A fitted model's guesses for known or invented materials (not calculations)

* tetragonal Ca2Pd3ZnSi4 [P-4m2]: ML-r²SCAN shear modulus G 37.7 GPa
* BaxSr1−xTiO3 (x = 0.5)/LaAlxSc1−xO3 (x = 0.25) interface, coherently strained to (001)-oriented SrTiO3: an ML model of a dielectric-dependent hybrid + spin-orbit coupling (remark: this method failed a lab check) valence band offset Ev(Ba0.5Sr0.5TiO3) − Ev(LaAl0.25Sc0.75O3) 0.26 eV
* orthorhombic PrPtFe [Imma]: ML-r²SCAN E_f -0.58 eV/atom
* amorphous Sn23.6Ba10.7Ge2.6O63.1: ML-r2SCAN+rVV10 (remark: a learned potential made the glass) mass per unit volume 5.90 g cm⁻³
* orthorhombic Sr3Ga2Ge4 [Fmm2]: ML-r²SCAN E_f -0.57 eV/atom
* AcTc3O6 [Pma2]: ML-r²SCAN estimated band gap Eg 0.69 eV
* I4/m Ba2CaWO6(001) covered by R-3c LaAlO3(10-14): ML-r2SCAN+rVV10 (remark: this method failed a lab check) ideal work of separation (W_sep) 1.81 J m-2
* tetragonal V4Ga4GeOs7 (001) surface [I4/mmm]: ML-r²SCAN workfunction 4.24 eV
* tetragonal ZnGaNi2IrRh5Au [I-4m2]: ML-r²SCAN estimated band gap Eg 0.00 eV
* Ag(111)/SiO2(0001) (quartz structure) interface: ML-r2SCAN+rVV10 with HSE06 band edges Schottky barrier to the conduction band 2.22 eV
* AgCd2GaS4 [Pmn21], Cd on Ga's site: ML-HSE06 (remark: further charges may be stable) (0/-1) thermodynamic transition level above the valence band edge 0.31 eV
* InxAl1−xP (x = 0.75)/AlAs1−xSbx (x = 0.125) interface, coherently strained to (001)-oriented AlP0.8125Sb0.1875: ML-HSE06 + spin-orbit coupling (remark: this method failed a lab check) conduction band offset Ec(AlAs0.875Sb0.125) − Ec(In0.75Al0.25P) -0.20 eV
* trigonal Sm2UIr2Br4O8 [P31m]: ML-r²SCAN static dielectric constant ε0 13.7
* amorphous germanium-arsenic-selenium (10 at.% Ge, 45 at.% As and 45 at.% Se): an ML model of a learned potential density (d) 4.26 g cm⁻³
* amorphous arsenic-phosphorus-sulfur (36 at.% As, 21 at.% P and 43 at.% S): ML-r²SCAN (remark: a learned potential made the glass) zero-frequency dielectric constant 10.3
* Pm-3m Rb3AuO(110)/Fd-3m Si(100): ML-r2SCAN+rVV10 with HSE06 band edges valence band offset Ev(Rb3AuO) − Ev(Si) -0.29 eV
* tetragonal La3Zn2Ga [P4/mmm]: ML-r²SCAN plasma frequency 3.52 eV
* tetragonal MgFeIr [P42/m], one iridium and one magnesium atom with their lattice sites swapped, charge: 0: ML-r²SCAN ΔE for site exchange of a nearby atom pair 1.93 eV
* P63/mmc Sc2O2S(0001) covered by I41md NbP(101): ML-r2SCAN+rVV10 (remark: this method failed a lab check) ideal work of separation (W_sep) 1.13 J m-2
* Pm-3m RbCaF3(110) on Pnma CaTiO3(100): ML-r2SCAN+rVV10 with HSE06 band edges valence band offset Ev(RbCaF3) − Ev(CaTiO3) -2.64 eV
* ZnSe1−xTex (x = 0.0625)/CdS0.375Se0.375Te0.25 interface, coherently strained to (110)-oriented Zn0.5625Cd0.4375Se: ML-HSE06 + spin-orbit coupling (remark: this method failed a lab check) valence band offset Ev(ZnSe0.9375Te0.0625) − Ev(CdS0.375Se0.375Te0.25) -0.25 eV
* tetragonal Ba2P (001) surface [I-42d]: ML-r2SCAN+D4 workfunction 2.28 eV
* rhombohedral CaZrAs2 (10-11) surface [R-3m]: ML-r2SCAN+rVV10 E_surf 1.30 J m-2
* orthorhombic PtGeSe [Pca21], Fe_i center: an ML model of the study of a defect (r2SCAN+rVV10, against HSE06's band edges) (remark: further charges may be stable) mid-gap defect formation energy in the most favourable chemical-potential limit 2.28 eV